Neural-network predictions for known or invented materials.

a-As₂₅Ge₂₈Te₃₇S₁₀ | ML-DFT-r2SCAN (remark: a learned potential made the glass) | ε_s: 20.0